Estimates, from a fitted model

For each compound: ML-estimated phonon thermal conductivity [W/(m K)]; ML-estimated thermal expansion coefficient [×10⁻⁶ K⁻¹]
LaAgTe<sub>2</sub> 0.79, 14
MgCd<sub>2</sub>As<sub>2</sub> 1.0, 17
KCdSb (P4/nmm) 1.1, 28
Cs2HoCo2P3 3.5, 18
RuP<sub>2</sub>S (Im-3) 21, 7.1
TmPd2In2 2.2, 14
FeSb<sub>2</sub>S 4.0, 13
Cu<sub>2</sub>Ga<sub>0.2</sub>Ge<sub>0.8</sub>Se<sub>3</sub> 2.1, 10
KPr<sub>2</sub>Nb<sub>2</sub>O 3.8, 14
Nb<sub>0.86</sub>Co<sub>0.85</sub>Fe<sub>0.15</sub>Sb 3.4, 10
LaN<sub>0.658</sub>O<sub>0.282</sub> (Fm-3m) 6.8, 11
Ge<sub>1.01</sub>Te<sub>0.9</sub>Se<sub>0.1</sub> 1.4, 15
Sr<sub>0.94</sub>Fe<sub>4</sub>Bi<sub>9.664</sub>Sb<sub>2.416</sub> 0.9, 17
Na<sub>8</sub>CeCd<sub>2</sub>P<sub>5</sub> 1.3, 24
K6Cu3Si2As2P3 1.3, 28
Sr<sub>2</sub>SiTe<sub>2</sub>O<sub>2</sub> 1.4, 15
TaCoGe 14, 8
AgSi2 3.5, 11
ZrPRh (F-43m) 13, 9
NdNi0.144Li0.576Bi2.14 1.0, 17
In<sub>3</sub>PS<sub>3</sub> 3.6, 11
Zn<sub>2</sub>Ca<sub>5</sub>Sb<sub>6</sub> 1.3, 17
KSrSb 1.2, 22
Sr0.94Fe4Sb12.04As0.04 1.7, 14
ReTeSe (F-43m) 10, 9
CeIn<sub>3</sub>Ga<sub>2</sub>Os 2.8, 13
Ba2YSbS5 1.0, 13
MgCd<sub>2</sub>Sb<sub>2</sub> 0.74, 19
Ga<sub>4</sub>Ni<sub>7</sub>Sb<sub>6</sub> 3.5, 13
ZrCo<sub>0.82</sub>Ir<sub>0.18</sub>Sb 10, 8
Tb2Co12P7 5.5, 12
RhAgSe<sub>2</sub> (R3m) 1.6, 11